Properties predicted by machine learning

Compound; Symmetry; Method; Refractive index (RI)
Ca2HfSnO6; No. 14; ML-DFT-HSE06; 1.94
Na2CeYTe4; C2/c; ML-DFT-HSE06; 2.42
Cs3NbO4; Pnma; ML-DFT-HSE06; 1.67
MgAlHfN3; No. 4; ML-DFT-r2SCAN; 2.29
HgGa2SiAs4; No. 121; ML-r2SCAN and r2SCAN+rVV10; 3.65
HgZrN2; R-3m; ML-DFT-r2SCAN; 2.95
Ba12HfZr8Si3N24; P1; ML-DFT-HSE06; 2.41
PbAl2O4 (lead aluminate); No. 97; ML-DFT-r2SCAN; 1.88
PrMn2F5; Pbam; ML-DFT-HSE06; 1.634
CuLu2O4; No. 227; ML-DFT-HSE06; 2.04
NdBi2S4I; No. 123; ML-DFT-HSE06; 2.91
KCrS2 (potassium chromium disulfide); No. 166; ML-DFT-HSE06; 2.42